{"compound": "TaCsI6", "space_group": "F-43m, no. 216", "method": "ML-r2SCAN+rVV10", "average electron effective mass [m₀]": 1.07}